Surrogate-model predictions

Within ML-estimated r2SCAN+rVV10, Pb(111) on La2O3(0001) (A-type sesquioxide structure) (remark: this method failed a lab check: a work of adhesion's change between two substrates) is found to have a work of separation (WoS) of 0.4 J m-2.
Within ML-estimated r2SCAN+rVV10, TiAlN2 (001) [rock salt (100)]/hexagonal Co (10-10) is found to have a work of interfacial separation of 3.4 J m-2.
Within ML-estimated r2SCAN+rVV10, P63/mmc Nb2GaC(10-10) on I41/amd LuVO4(100) (remark: this method failed a lab check: work of separation) is found to have a work of interfacial separation of 0.9 J m-2.
InN (0001)A/Hf2N2S (0001) was studied in ML-estimated r2SCAN+rVV10, where its work of interfacial separation equals 2.1 J m-2.
Within ML-estimated r2SCAN+rVV10, OsSi (100)/MgTa2O6 (100) is found to have a work of interfacial separation of 1.5 J m-2.
Within ML-estimated r2SCAN+rVV10, P-6m2 TaN(10-11) on Pnma CaZrO3(100) (remark: this method failed a lab check: work of separation) is found to have a work of interfacial separation of 2.7 J m-2.
Within ML-estimated r2SCAN+rVV10, Re (10-10)/PdTe2 (0001) is found to have a work of interfacial separation of 2.3 J m-2.
Within ML-estimated r2SCAN+rVV10, R-3m KSmS2(10-14) on P63/mmc YCuO2(11-22) is found to have a work of interfacial separation of 1 J m-2.
Within ML-estimated r2SCAN+rVV10, TiRu (111)/IrF3 (01-12) (remark: this method failed a lab check: work of separation) is found to have a work of interfacial separation of 3 J m-2.
Within ML-estimated r2SCAN+rVV10, SrMg (111)/TaN (10-11) (P-6m2) is found to have a work of interfacial separation of 2.2 J m-2.
Within ML-estimated r2SCAN+rVV10, β-W (100)/Cu2CdSnS4 (001) (remark: this method failed a lab check: work of separation) is found to have a work of interfacial separation of 2.9 J m-2.
Within ML-estimated r2SCAN+rVV10, Bi2TeO6 (110)/Mg4Ta2O9 (0001) is found to have a work of interfacial separation of 1.6 J m-2.
Within ML-estimated r2SCAN+rVV10, Na2O (111) with a K (110) overlayer (remark: this method failed a lab check: a work of adhesion's change between two substrates) is found to have a work of separation (WoS) of 0.2 J m-2.
Within ML-estimated r2SCAN+rVV10, Pm-3m CoGa(110) on I4/mmm Th2N2Te(101) (remark: this method failed a lab check: work of separation) is found to have a work of interfacial separation of 1.2 J m-2.
Within ML-estimated r2SCAN+rVV10, YMg (100)/monoclinic MoO2 (10-1) is found to have a work of interfacial separation of 3.4 J m-2.
Fm-3m Pb(110) on Fd-3m TiW(110) [bcc (110)] was studied in ML-estimated r2SCAN+rVV10, where its work of interfacial separation equals 2.2 J m-2.
Within ML-estimated r2SCAN+rVV10, P-6m2 ZrTe(11-20) on Pm-3m LaCd(100) is found to have a work of interfacial separation of 1.7 J m-2.
Within ML-estimated r2SCAN+rVV10, Cu (110)/B6As (10-11) (remark: this method failed a lab check: work of separation) is found to have a work of interfacial separation of 2.5 J m-2.
Fm-3m Cu(100) on P6/mmm HfB2(11-20) was studied in ML-estimated r2SCAN+rVV10, where its work of interfacial separation equals 3.8 J m-2.
Mo (110)/LiO (10-12) was studied in ML-estimated r2SCAN+rVV10 (remark: this method failed a lab check: work of separation), where its work of interfacial separation equals 6.8 J m-2.
Cs2PtCl6 (110)/TeO3 (01-12) was studied in ML-estimated r2SCAN+rVV10, where its work of interfacial separation equals 0.3 J m-2.
KF (100)/cubic CuI (100) was studied in ML-estimated r2SCAN+rVV10, where its work of interfacial separation equals 0.2 J m-2.
Within ML-estimated r2SCAN+rVV10, CuAu (001)/B6P (10-11) (remark: this method failed a lab check: work of separation) is found to have a work of interfacial separation of 3 J m-2.
Within ML-estimated r2SCAN+rVV10, R-3m RbSmSe2(0001) on Fd-3m Si(111) is found to have a work of interfacial separation of 0.4 J m-2.
Within ML-estimated r2SCAN+rVV10, Bi2Te3 (0001)/GaP (111)B is found to have a work of interfacial separation of 0.4 J m-2.
Within ML-estimated r2SCAN+rVV10, P4/nmm SrHCl(001) on P63/mmc WSe2(0001) is found to have a work of interfacial separation of 0.2 J m-2.
Within ML-estimated r2SCAN+rVV10, Nb3Sn (110)/Lu2WO6 (101) (remark: this method failed a lab check: work of separation) is found to have a work of interfacial separation of 2.6 J m-2.
TiH2 (101)/rhombohedral LaAlO3 (01-12) was studied in ML-estimated r2SCAN+rVV10 (remark: this method failed a lab check: work of separation), where its work of interfacial separation equals 1.3 J m-2.
Within ML-estimated r2SCAN+rVV10, Pnnm PtGe2(110) on Im-3m Nb(100) is found to have a work of interfacial separation of 3.8 J m-2.
Pm-3m YAg(100) on P63/mmc LiNbO2(0001) was studied in ML-estimated r2SCAN+rVV10 (remark: this method failed a lab check: work of separation), where its work of interfacial separation equals 0.9 J m-2.
AuSn (10-10)/Ti6O (10-10) was studied in ML-estimated r2SCAN+rVV10, where its work of interfacial separation equals 3.3 J m-2.
Within ML-estimated r2SCAN+rVV10, Pt6Si5 (001)/Hf (0001) is found to have a work of interfacial separation of 4.3 J m-2.